Output of a DFT surrogate for possibly hypothetical materials

| compound | space group | case | theory | remark | result |
|---|---|---|---|---|---|
| F2LiO8Si2Y3(131) | C2/c, No. 15 | from the bulk band edges | ML-HSE06 | - | ionization energy 8.07 eV |
| AlAs0.9375P0.0625/Zn0.875Mg0.125Se (substrate: GaAs(001)) | - | - | ML-HSE06 with spin–orbit coupling | this method failed a lab check | hole barrier from the first layer into the second 0.54 eV |
| VH2 (111) [Fm-3m]/NiF2 (110) [P42/mnm] interface | - | - | ML-r2SCAN+rVV10 with HSE06 band edges | this method failed a lab check | electron barrier 2.46 eV |
| silver | Fm-3m, No. 225 | dilute Zn impurity | ML-r²SCAN | - | heat of solution from its element -0.06 eV |